Surrogate-model predictions

Within surrogate HSE06, a complex of a Be_Si substitution and O at a Ge site in zinc-blende SiGe (an ordered alloy) is found to have a binding energy (positive if they attract) (between neutral defects) of 2.89 eV.

An extra F atom between lattice sites with Co at an interstitial site as its nearest neighbour in Si-I was studied in estimated HSE06, where its binding energy (positive if they attract) (Fermi level at the conduction band's bottom) equals 0.89 eV.